Estimated by a model fitted to DFT

The C_Hf-In_Hf complex in o-HfO2 (Pca21) was studied in surrogate HSE06, where its binding energy (attraction positive) for C_Hf(+3) + In_Hf(0) → C_Hf–In_Hf(+3) equals 0.73 eV.
Within estimated HSE06, Ag on the Si sublattice paired with B substituting for Si at nearest-neighbour distance in diamond cubic Si (Fd-3m) is found to have a Fermi-level-dependent binding energy at the conduction band's bottom of -0.11 eV.